compound, symmetry, case, theory, result
RhAuAl2, Cmme, (010) surface, an ML model of the study of adsorption in HSE06 (starting from r²SCAN's structures), adsorption energy of COOH by HSE06 -0.59 eV
α-CrCdO4, -, (111) slab, an ML model of the study of adsorption in HSE06 (starting from r²SCAN's structures), adsorption energy of H by HSE06 -0.76 eV
Ag2ZnSnSe2S2, C2, (110) surface, an ML model of the study of adsorption in HSE06 (starting from r²SCAN+rVV10's structures), adsorption energy of CO by HSE06 -0.29 eV
Ga6Ni6Ir, "R-3m, no. 166", (0001) slab, ML-r2SCAN, adsorption energy of OH by r2SCAN -0.22 eV
Ga3Ca2, "Immm, no. 71", (001) slab, an ML model of the study of adsorption in HSE06+D4 (starting from r²SCAN's structures), adsorption energy of H by HSE06+D4 -0.31 eV
NiFe2Hf3, "P4/mmm, no. 123", (001) slab, ML-r2SCAN, adsorption energy of H2O by r2SCAN -0.82 eV
Sr3Co2O6, R-3c, (11-23) surface, ML-r2SCAN, adsorption energy of H by r2SCAN -1.96 eV
Y2CuNa3Sb2O12, "P-1, no. 2", (021) slab, an ML model of the study of adsorption in HSE06 (starting from r²SCAN's structures), adsorption energy of CO by HSE06 -1.30 eV
TiTa5YC7, "P-3m1, no. 164", (10-10) slab, an ML model of the study of adsorption in HSE06+D4 (starting from r²SCAN's structures), adsorption energy of H by HSE06+D4 -1.09 eV
Al2Ca6N, "I4/mmm, no. 139", (100) slab, ML-RPBE, adsorption energy of H by RPBE -0.71 eV
Re3W5, "P-4m2, no. 115", (101) slab, an ML model of the study of adsorption in HSE06 (starting from r²SCAN's structures), adsorption energy of CO by HSE06 -2.40 eV
PtBa, "R-3m, no. 166", (0001) slab, ML-r2SCAN, adsorption energy of F by r2SCAN -2.49 eV
Ti4GaSi7, Imm2, (101) surface, ML-RPBE, adsorption energy of CH3 by RPBE 0.31 eV
BeBa2P2, "Ibam, no. 72", (001) slab, an ML model of the study of adsorption in HSE06 (starting from r²SCAN's structures), adsorption energy of O by HSE06 -0.06 eV
Au7SrBi, P3m1, (20-21) surface, an ML model of the study of adsorption in HSE06 (starting from r²SCAN's structures), adsorption energy of S by HSE06 -0.89 eV
In4NiLa, "Cmcm, no. 63", (112) slab, an ML model of the study of adsorption in HSE06+D4 (starting from r²SCAN's structures), adsorption energy of H by HSE06+D4 -0.68 eV
Pd3Hg2Ag8Mg5, "P-3m1, no. 164", (0001) slab, an ML model of the study of adsorption in HSE06+D4 (starting from r²SCAN's structures), adsorption energy of H by HSE06+D4 0.16 eV
Cu4ScSb2, "I4/mcm, no. 140", (100) slab, ML-RPBE, adsorption energy of O by RPBE -0.79 eV
Cu12As4S13, "I-43m, no. 217", (110) slab, ML-RPBE, adsorption energy of H by RPBE -0.33 eV
V2Ga5, P4/mbm, (110) surface, an ML model of the study of adsorption in HSE06 (starting from r²SCAN's structures), adsorption energy of H by HSE06 -0.47 eV
SrCaCu2As2, P-3m1, (10-10) surface, an ML model of the study of adsorption in HSE06 (starting from r²SCAN's structures), adsorption energy of H by HSE06 -0.17 eV
Y2Se3, "Fddd, no. 70", (010) slab, ML-r2SCAN, adsorption energy of H by r2SCAN 0.91 eV
Tl6Nb2U3Na9S19, "Pmmm, no. 47", (111) slab, ML-r2SCAN, adsorption energy of H by r2SCAN -0.17 eV
Zn22Mn35CaI6, "Cmmm, no. 65", (001) slab, ML-RPBE, adsorption energy of O by RPBE -0.12 eV